YSb3O9 in Cmcm by ML-r2SCAN -> total infrared intensity 10263 km/mol
monoclinic Bi1 Mg1 O5 P1 in No. 14 by ML-r2SCAN+U and HSE06 -> total infrared intensity 6154 km/mol
orthorhombic Cs4 P2 Zn1 in No. 34 by ML-r2SCAN+rVV10 and r2SCAN -> total infrared intensity 1543 km/mol
orthorhombic Br3 Pd1 Rb1 in No. 72 by ML-r2SCAN+rVV10 and r2SCAN -> total infrared intensity 184 km/mol
RbCaBr3 in Cmce by ML-r2SCAN+rVV10 and r2SCAN -> total infrared intensity 610 km/mol
trigonal Mg1 O6 Pt1 Te1 in No. 149 by ML-r2SCAN+U and HSE06 -> total infrared intensity 5260 km/mol
monoclinic As1 O28 Ra8 V7 in No. 9 by ML-r2SCAN -> total infrared intensity 23271 km/mol
rhombohedral Hf1 P2 Se6 in No. 146 by ML-r2SCAN+rVV10 and r2SCAN -> total infrared intensity 2061 km/mol
orthorhombic Ge1 La1 Li1 O4 in No. 62 by ML-r2SCAN -> total infrared intensity 4646 km/mol
Li2CaGeSe4 in I-42m by ML-r2SCAN -> total infrared intensity 2202 km/mol
triclinic Dy14 In2 O25 in No. 1 by ML-r2SCAN -> total infrared intensity 28252 km/mol
orthorhombic La1 O3 Y1 in No. 73 by ML-r2SCAN -> total infrared intensity 4539 km/mol
monoclinic As1 Ca1 Li1 O4 in No. 4 by ML-r2SCAN and HSE06 -> total infrared intensity 3514 km/mol
Rb3Lu2I9 in P63/mmc by ML-r2SCAN+rVV10 and r2SCAN -> total infrared intensity 915 km/mol
Cu2InBSe4 in I-4 by ML-r2SCAN -> total infrared intensity 1657 km/mol
orthorhombic Ca4 O18 Sc3 Ta3 Zn2 in No. 46 by ML-r2SCAN -> total infrared intensity 31094 km/mol
tetragonal Ca1 Cs10 Eu1 H2 Mn2 Si2 in No. 102 by ML-r2SCAN+U and HSE06 -> total infrared intensity 3438 km/mol
triclinic Cl4 F10 Rb5 V1 W1 in No. 2 by ML-PBEsol+U -> total infrared intensity 3612 km/mol
monoclinic Ba1 F10 Zr2 in No. 15 by ML-r2SCAN -> total infrared intensity 4686 km/mol
cubic Co4 Cu1 Ga1 S8 in No. 216 by ML-r2SCAN -> total infrared intensity 710 km/mol
orthorhombic phosphorus oxyfluoride (POF₃) in No. 19 by ML-r2SCAN+rVV10 and r2SCAN -> total infrared intensity 2202 km/mol
triclinic Fe10 K9 Mo2 O48 P9 in No. 1 by ML-r2SCAN+U and HSE06 -> total infrared intensity 36211 km/mol
Hf4TiSi3O16 in Cmmm by ML-r2SCAN -> total infrared intensity 28673 km/mol
monoclinic Ca5 Cu1 O6 in No. 12 by ML-r2SCAN and HSE06 -> total infrared intensity 8308 km/mol
trigonal Al1 Ca1 N3 Sn1 in No. 143 by ML-r2SCAN -> total infrared intensity 6370 km/mol
cubic As4 Cu3 Tb3 in No. 220 by ML-r2SCAN -> total infrared intensity 1904 km/mol
orthorhombic S3 Sc4 Te3 in No. 26 by ML-r2SCAN+rVV10 and r2SCAN -> total infrared intensity 7202 km/mol
trigonal Ba1 Cl1 O3 V1 in No. 143 by ML-r2SCAN+rVV10 and r2SCAN -> total infrared intensity 4478 km/mol
Pb2Se3S in Cm by ML-r2SCAN+rVV10 and r2SCAN -> total infrared intensity 2104 km/mol
rhombohedral calcium titanate (CaTiO₃) in No. 161 by ML-r2SCAN+U and HSE06 -> total infrared intensity 8589 km/mol
MgMnTi(NbO4)3 in Cc by ML-PBEsol+U -> total infrared intensity 29227 km/mol
TcI3 in R3c by ML-PBEsol+U -> total infrared intensity 226 km/mol